Estimates from a network trained on simulations for real and hypothetical materials (not calculations)

Task: estimate the ML-r²SCAN+rVV10 result for SrSe in Fd-3m, #227.
Answer: valence-band hole effective mass 0.81 m_e

Task: estimate the ML-HSE06 with spin-orbit coupling result for Ac2SiSe in I4_1/amd, #141.
Answer: estimated bandgap energy 0.00 eV

Task: estimate the ML model of an optimally tuned hybrid with spin-orbit coupling result for Ca9P2IrW3O25 in P2_1/c, #14.
Answer: estimated bandgap energy 2.61 eV

Task: estimate the ML-DFT (r2SCAN) result for amorphous SiO2/HfO2 with a mixed-oxide dipole layer (50% Lu, 50% Mo) (remark: a learned potential made the glass; this method failed a lab check; the HfO2 is largely crystalline).
Answer: threshold voltage shift -0.119 V

Task: estimate the ML-DFT (r2SCAN) result for amorphous SiPBOxNy (Si:P:B = 56:25:19, O:N = 57:43) (remark: a learned potential made the glass).
Answer: static k value 5.45

Q: What does ML-r²SCAN+rVV10 with HSE06 band edges give for a W2C(111)/SrTiO3(100) Schottky contact (remark: this method failed a lab check)?
A: The barrier height ΦBn is 0.32 eV.

Task: estimate the ML-r²SCAN+rVV10 with HSE06 band edges result for Fm-3m ScS(100) on F-43m YPtAs(110) (remark: this method failed a lab check).
Answer: barrier height ΦBn 0.47 eV

Q: What does ML-DFT (r2SCAN) give for Li6MgSr2 in P-3m1, #164?
A: The E_form is 0.01 eV/atom.